# Surrogate-model predictions (not calculations)

Calculations on the (11-2) monoclinic Ti7Ni3 surface (C2/m) with ML-RPBE yield a RPBE adsorption energy of Cl of -2.6 eV.

With ML-r²SCAN with HSE06 band edges, we obtain for a CoSn2/AlN(000-1) Schottky contact (remark: this method failed a lab check) a Schottky barrier height for electrons of 3.3 eV.

With ML-r²SCAN+rVV10, we obtain for amorphous 43.9B2O3·30.2WO3·25.9GeO2 (remark: a learned potential made the glass) a Young's modulus of 32 GPa.

Calculations on amorphous Si48Mg40Al12 oxide with ML-r2SCAN (remark: a learned potential made the glass) yield an estimated band gap E_g including band-tail states of 4.3 eV.